Estimates for ideal, clean interfaces

At the ML-estimated r2SCAN+rVV10 level, the Au(111) [Fm-3m]/RbHoS2(0001) [R-3m] interface (remark: this method failed a lab check: work of separation) shows an interfacial work of separation of 0.35 J/m^2.

At the ML-estimated r2SCAN+rVV10 level, the Ba3SnO(110) [Pm-3m]/WC(11-20) [P-6m2] interface shows an interfacial work of separation of 1.3 J/m^2.

According to ML-estimated r2SCAN+rVV10, the GeSe(001) [Pnma]/TiS3(001) [P21/m] interface has an interfacial work of separation of 0.22 J/m^2.

According to ML-estimated r2SCAN+rVV10, Fd-3m ZrW2(100) on I41/a CaWO4(001) (remark: this method failed a lab check: work of separation) has an interfacial work of separation of 2 J/m^2.

At the ML-estimated r2SCAN+rVV10 level, Pm-3m AuZn(110) on Pm-3m YPd3(100) shows an interfacial work of separation of 3.15 J/m^2.

At the ML-estimated r2SCAN+rVV10 level, the LuMg(111) [Pm-3m]/V3S(110) [I-42m] interface shows an interfacial work of separation of 2.53 J/m^2.

At the ML-estimated r2SCAN+rVV10 level, the PrCd(100) [Pm-3m]/Ti2AlN(0001) [P63/mmc] interface shows an interfacial work of separation of 2.68 J/m^2.

According to ML-estimated r2SCAN+rVV10, the NbP(001) [I41md]/AgInO2(01-12) [R-3m] interface (remark: this method failed a lab check: work of separation) has an interfacial work of separation of 2.84 J/m^2.

At the ML-estimated r2SCAN+rVV10 level, the K(110)/TaC(110) (rock salt structure) interface (remark: this method has passed no lab check, and failed one on pairs that react) shows an interfacial work of separation of 1.33 J/m^2.

According to ML-estimated r2SCAN+rVV10, the Li(100) [Im-3m]/ScNi2(111) [Fd-3m] interface has an interfacial work of separation of 2.27 J/m^2.

According to ML-estimated r2SCAN+rVV10, the V3S(101) [I-42m]/Li3Sb(111) [Fm-3m] interface (remark: this method failed a lab check: work of separation) has an interfacial work of separation of 1.28 J/m^2.

According to ML-estimated r2SCAN+rVV10, the Te(10-10) [P3121]/Ar(100) [Fm-3m] interface has an interfacial work of separation of 0.14 J/m^2.